Estimates from a network trained on simulations.

Calculations on CoCuHgRuSe$_4$ (#29) with ML-r2SCAN+rVV10 yield a modulus of elasticity in shear of 24 GPa.
With ML-DFT-r2SCAN, we obtain for Si$_{17.5}$Al$_{9.1}$Ta$_{7.1}$O$_{66.3}$ glass (remark: a learned potential made the glass) a formation energy of -3.0 eV/atom.